Estimated by a model fitted to DFT

At the ML-estimated HSE06 level, the nearest-neighbour configuration of one Zr atom in place of a host Hf atom and the Be_Hf substitutional defect in monoclinic HfO2 (P21/c) (remark: shallow levels aren't counted) shows a transition level above valence band (0/-2) of 1.4 eV.